Properties predicted by machine learning for possibly hypothetical materials (not simulated directly)

Calculations on GaFe$_{2}$GeBi$_{2}$Ir$_{2}$ (Cm, no. 8) with ML-r²SCAN yield a daylight through a 10 nm film of 22.6 %.
Calculations on Ga$_{2}$In$_{8}$Mg (Cmmm, no. 65) with ML-r²SCAN yield a daylight through a 10 nm film of 13.4 %.
Calculations on Sc2Ga2Al3 (C2/m) with ML-r²SCAN yield a daylight through a 10 nm film of 19.2 %.
Calculations on Co2In9Zn (P4/mmm) with ML-r²SCAN yield a daylight through a 10 nm film of 13.3 %.
With ML-r²SCAN, we obtain for Pt$_{3}$Ni$_{3}$Al$_{3}$Ac (P2$_{1}$3, no. 198) a daylight through a 10 nm film of 24.7 %.
With ML-r²SCAN, we obtain for Au$_{2}$AgNiBa$_{6}$ (R3, no. 146) a daylight through a 10 nm film of 48.8 %.
Calculations on Ca$_{2}$C (P4/mmm, no. 123) with ML-r²SCAN yield a daylight through a 10 nm film of 73.9 %.
Calculations on Rh7InBi2Se2 (I4/mmm) with ML-r²SCAN yield a daylight through a 10 nm film of 19.8 %.